Formula	Space group	System	Method	Remark	Result
Mg12Sc3Y	No. 123	-	ML-r2SCAN	-	ωp 4.1 eV
CuTiSi	No. 72	-	ML-r2SCAN	-	predicted band gap 0.0 eV
NdN(100) on top of AlN(10-10)	-	-	ML-r2SCAN+rVV10 with HSE06 band edges	4f levels left out	Ev(NdN) - Ev(AlN) 1.6 eV
Be24SnCN12O2	R-3	-	ML-r2SCAN	-	hole effective mass 1.1 m0
AlN(10-10) on top of MgMoN2(10-10)	-	-	ML-r2SCAN+rVV10 with HSE06 band edges	-	Ev(AlN) - Ev(MgMoN2) -3.4 eV
ZrNi2Ga/AlGaSb2(001)	-	-	ML-r2SCAN	-	energy per unit interface area 0.5 J m⁻²
PuTl2O2Cl4	No. 12	-	ML-r2SCAN+U	-	bulk elastic modulus 19 GPa
Co8OsS8	Fm-3m	-	ML-r2SCAN	without LO-TO splitting	highest-frequency Γ mode without LO–TO splitting 462 cm-1
TiNi/AlP(110)	-	-	ML-r2SCAN	-	energy per unit interface area 0.2 J m⁻²
TiAl/SiGe(001)	-	-	ML-r2SCAN	-	energy per unit interface area 0.4 J m⁻²
β-In0.25Ga1.75O3/β-Al1.5Ga0.5O3, coherently strained to (−201)-oriented β-Ga2O3	-	-	an ML model of a dielectric-dependent hybrid + SOC	this method failed a lab check	Ec(β-Al1.5Ga0.5O3) - Ec(β-In0.25Ga1.75O3) 1.2 eV
GdAu2Al2	P4/nmm	(112) surface	ML-RPBE	-	nitrogen adsorption energy calculated with the RPBE functional -1.1 eV
Mn in Ir at 600 K	-	-	ML-r2SCAN	-	ΔG_seg (bulk → GB) -0.2 eV
a-Se-As-Ga (12 at.% As and 6 at.% Ga, balance Se)	-	-	ML-HSE06	a learned potential made the glass	predicted electronic gap not counting tail states 2.0 eV
Au5Si2Bi2	No. 2	-	ML-r2SCAN	-	ωp 4.4 eV
TiAl3 on 3C-SiC(001)	-	-	ML-r2SCAN	-	energy per unit interface area 2.3 J m⁻²